Estimates for ideal, clean interfaces

crystal & method & work of separation [J/m²] \\
\hline
monoclinic MnPS$_{3}$(001)/cubic PbSe(100) & surrogate r2SCAN+rVV10 & 0.3 \\
cubic Pd$_{16}$S$_{7}$(110)/cubic TiRu(110) & surrogate r2SCAN+rVV10 & 3.92 \\